Values estimated by a neural network for materials that may not exist (not calculations)

With ML-r2SCANh, we obtain for Mn3WO6 (R-3) a net spin moment of 0.000 Bohr magnetons per atom.